Estimates, from a fitted model

Columns: ML-estimated E_g^dir [eV]; ML-estimated zero-frequency dielectric constant; ML-estimated volume per atom [Å³]; ML-estimated shear modulus [GPa]; ML-estimated band gap [eV]
Al3As3Ru | 1.2 17.8 19.12 47.6 1.15
orthorhombic perovskite GaSmO3 | 6.3 19.6 11.32 92 4.94
Zn0.53Cd0.47O (zinc cadmium oxide) | 2.4 10.3 13.09 35.0 2.71
ZnPrCuSe3 (zinc praseodymium copper selenide) | 1.8 15.8 22.5 27.7 1.63
Cd0.8791Mn0.0561Bi0.0682Se0.9966 (P63mc) | 1.8 11.7 27.8 14.5 1.82
Ag3NbO4 | 2.3 12.0 14.44 15.1 2.18
Tl0.4Li0.6Se (thallium lithium selenide) | 1.3 19.3 24.3 11.9 1.25
YTlSe2 | 2.3 22.6 28.5 23.7 1.54
Bi3Ga3RbIBr18 | 2.9 8.7 34.7 6.4 2.55
V2K3AsSe11 | 1.6 11.3 27.4 8.9 1.26
AgGa0.02In0.98Se2 | 1.1 10.3 27.2 13.7 1.28
Ca4Ag3O20 (calcium silver oxide) | 2.5 8.1 13.64 22.0 2.12
Co0.02Mn0.98NdO3 (cobalt manganese neodymium oxide) | 1.4 18.4 11.84 68 1.18
CuMgAlTe3 (copper magnesium aluminum telluride) | 2.4 9.1 28.9 18.3 2.32
Ag4HoSrNa9S9 | 3.1 10.4 22.4 19.6 2.65
Al0.4692Cr0.5508In1.96Ga1.02P4 | 1.6 13.9 21.8 35.8 1.35
Lu3Au3As4 | 0.8 25.0 20.3 39.4 0.58
Ge0.4Sn0.6S | 1.4 25.3 23.0 20.7 1.32
Na17S15 (sodium sulfide) | 2.6 8.4 22.6 13.5 2.12
Cs2AgBiBr1.8I4.2 | 2.1 12.7 41.1 8.1 2.00
BaDyTlSe3 (barium dysprosium thallium selenide) | 2.3 17.2 30.4 22.0 1.97
Cu2.25Ag0.75AsTe4 (Pmn21) | 0.46 15.0 26.9 18.4 0.21
La0.75Bi1.25S3 (C2/m) | 1.6 48.2 25.1 25.9 1.11
Al4In5GaSb10 (aluminum indium gallium antimonide) | 1.1 14.6 31.2 25.8 0.87
Y4Zn3Ga2S12 (yttrium zinc gallium sulfide) | 3.0 12.0 21.8 30.1 2.99
Cu4Ge3Sb2S10 | 1.8 13.7 21.0 24.2 1.71
Nd0.02Sm0.98N (neodymium samarium nitride) | 1.2 59 16.06 95 1.32
CaP10O15 | 6.0 5.6 15.59 15.0 5.61
SrHoNaSe3 (strontium holmium sodium selenide) | 3.3 12.3 26.6 25.8 3.11
Y2As3N7 | 3.7 12.9 13.49 65 2.95
NaSi2P3 | 2.1 12.4 20.6 25.4 1.98
RbSbTe1.8Se0.2 | 1.0 24.8 37.6 9.9 0.63